Estimated by a model fitted to DFT

Within surrogate r2SCAN+rVV10, P-6m2 WC(10-10) on Fm-3m Rh2P(111) is found to have a W<sub>sep</sub> of 3.85 J m-2.
a film of Sb(0001) on Hf<sub>2</sub>N<sub>2</sub>S(0001) was studied in surrogate r2SCAN+rVV10 (remark: this method failed a lab check: work of separation), where its W<sub>sep</sub> equals 0.39 J m-2.
Within surrogate r2SCAN+rVV10, a film of Pt(110) on WSi<sub>2</sub>(001) is found to have a W<sub>sep</sub> of 5.02 J m-2.
a film of Ta<sub>2</sub>N(11-2-1) on NbB(111) was studied in surrogate r2SCAN+rVV10, where its W<sub>sep</sub> equals 4.47 J m-2.
Within surrogate r2SCAN+rVV10, a film of YAlO<sub>3</sub>(001) on GdGaO<sub>3</sub>(001) is found to have a W<sub>sep</sub> of 3.9 J m-2.
Cmcm SrSn(111) on Cmcm Gd3NbO7(111) was studied in surrogate r2SCAN+rVV10 (remark: this method failed a lab check: work of separation), where its W<sub>sep</sub> equals 1.13 J m-2.
Within surrogate r2SCAN+rVV10, a film of Cu<sub>2</sub>GeTe<sub>3</sub>(101) on TiRe(111) is found to have a W<sub>sep</sub> of 3.49 J m-2.
Within surrogate r2SCAN+rVV10, C2/m TiO(20-1) on I-42d CuAlS2(110) (remark: this method failed a lab check: work of separation) is found to have a W<sub>sep</sub> of 1.28 J m-2.